At the ML-r2SCAN meta-GGA level, Te solute in Mo at 600 K shows a free energy change per solute atom on segregation from the bulk to grain boundaries of -1.36 eV. According to ML-r2SCAN+rVV10, CdVCs2P2Se3Br4 [No. 2] has an electron band mass of 4.7 m0. At the ML model of a dielectric-dependent hybrid+SOC level, LaYO3/BaTiO3 on NdScO3(001) (remark: this method failed a lab check) shows a ΔEv (LaYO3 relative to BaTiO3) of -0.35 eV. At the ML-r2SCAN with HSE06 band edges level, NbRh on Ge(111) (remark: this method failed a lab check) shows an n-type Schottky barrier of 0.57 eV. According to ML-HSE06 hybrid DFT, a (112) slab of SrWO4 (strontium tungsten oxide) [No. 141] (from the bulk band edges) has an ionization energy of 8.64 eV. According to ML-r2SCAN meta-GGA, largely disordered CaMg on amorphous Al2O3 with 7 O/nm² between them (remark: a learned potential made the glass) has a W_sep (unrelaxed) of 2.75 J m-2. At the ML-r2SCAN meta-GGA level, the (010) surface of CuScB [Cmcm] shows a WF of 4.23 eV. According to ML-r2SCAN+rVV10 with HSE06 band edges, Fm-3m NaH(100) on Pnnm FeSe2(010) has a ΔEv (NaH relative to FeSe2) of -0.36 eV. According to ML-HSE06 hybrid DFT, NaGdTe2 [No. 109] has an ε∞ of 6.84. According to ML-r2SCAN+U, MgLiF4 [No. 4] (remark: without LO-TO splitting) has a highest optical phonon frequency at Γ of 571 1/cm. At the ML-r2SCAN meta-GGA level, a (10-2)-oriented ordered Ba1.5Sr1.5Ge2O7 surface [No. 6] shows an ionization energy of 4.94 eV. At the ML-r2SCAN with HSE06 band edges level, a CuAl2/Si(110) stack, with Zn segregated at the interface (remark: this method failed a lab check) shows an n-type Schottky barrier of 0.59 eV.